Task: estimate the ML-r²SCAN result for monoclinic LaWO4Cl (C2/m).
Answer: average electron effective mass 1.68 mₑ

Task: estimate the ML-r2SCAN+rVV10 result for InN(10-10) covered by K2Te(111) (remark: this method failed a lab check).
Answer: work of separation W_sep 0.67 J m-2

Q: What does ML-r2SCAN and PBEsol+U give for tetragonal KFeAs (P4/nmm)?
A: The optical permittivity ε_opt is 12.1.

Q: What does ML-r²SCAN give for Ni3RhGa4 (R3)?
A: The predicted bandgap energy is 0.00 eV.

Task: estimate the ML-r2SCAN, quasi-harmonic to first order result for K2Ta3Nb3O16 (P21/c).
Answer: average linear CTE at room temperature (r2SCAN) 6.6 10⁻⁶/K

Q: What does ML-r2SCAN+rVV10 give for a-Li–Sb–S (29 at.% Li, 28 at.% Sb and 43 at.% S) (remark: a learned potential made the glass)?
A: The density is 3.99 g/cm3.

Q: What does ML-r2SCAN+U give for an orthorhombic MnSb4O7(010) slab (Imm2) (from the bulk band edges)?
A: The VBM depth below vacuum is 5.35 eV.

Q: What does ML-r²SCAN give for the CoSi3/ZrO2 interface (remark: a learned potential made the glass; this method failed a lab check)?
A: The Φm,eff is 3.92 eV.

Q: What does ML-r²SCAN give for a-Mg-Si-O-N (cation ratio Mg:Si = 63:37, N/(N+O) = 0.12) (remark: a learned potential made the glass)?
A: The predicted electronic gap counting tail states is 3.39 eV.

Q: What does an ML model of a dielectric-dependent hybrid with spin–orbit coupling give for LaScO3/LaAl0.5Sc0.5O3, (001) orientation, at the in-plane lattice constant of Sr0.5Pb0.5Zr0.25Ti0.75O3 (remark: this method failed a lab check)?
A: The conduction band discontinuity ΔEc (positive if higher in LaAl0.5Sc0.5O3) is 0.06 eV.

Q: What does ML-r²SCAN give for CaFe2O4-type BaLa2O4?
A: The static relative permittivity is 29.3.

Task: estimate the ML-r2SCAN+rVV10 result for TlU2Te (P4/mmm).
Answer: predicted bandgap energy 0.00 eV